Task: estimate the ML-r2SCAN with hybrid band edges result for amorphous Si0.5Ho0.5O1.5N0.17 on GaN (remark: a learned potential made the glass; this method failed a lab check; 4f levels left out).
Answer: electron barrier 2.62 eV

Q: What does ML-r2SCAN with hybrid band edges give for a film of a-Zn$_{0.5}$Sc$_{0.5}$O$_{1.5}$Ga$_{0.17}$ on 4H-SiC (remark: a learned potential made the glass; this method failed a lab check)?
A: The electron barrier is -0.44 eV.

Task: estimate the ML-r2SCAN with hybrid band edges result for a film of a-Ba$_{0.6}$Hf$_{0.4}$O$_{1.02}$N$_{0.25}$ on 4H-SiC (remark: a learned potential made the glass; this method failed a lab check).
Answer: electron barrier 0.08 eV

Task: estimate the ML-r2SCAN with hybrid band edges result for amorphous Hf0.7Sm0.3O1.85 on GaN (remark: a learned potential made the glass; this method failed a lab check; 4f levels left out).
Answer: electron barrier 1.76 eV

Q: What does ML-r2SCAN with hybrid band edges give for amorphous Ta0.7Nd0.3O2.2 on 4H-SiC (remark: a learned potential made the glass; this method failed a lab check; 4f levels left out)?
A: The electron barrier is 0.35 eV.

Task: estimate the ML-r2SCAN with hybrid band edges result for a film of a-Hf$_{0.9}$Sn$_{0.1}$O$_{2}$ on InAs (remark: a learned potential made the glass; this method failed a lab check).
Answer: electron barrier 2.96 eV

Task: estimate the ML-r2SCAN with hybrid band edges result for amorphous Zr0.6Ti0.4O2 on 4H-SiC (remark: a learned potential made the glass; this method failed a lab check).
Answer: electron barrier -0.12 eV

Task: estimate the ML-r2SCAN with hybrid band edges result for a film of a-Sn$_{0.9}$Al$_{0.1}$O$_{1.95}$ on 3C-SiC (remark: a learned potential made the glass; this method failed a lab check).
Answer: electron barrier -1.26 eV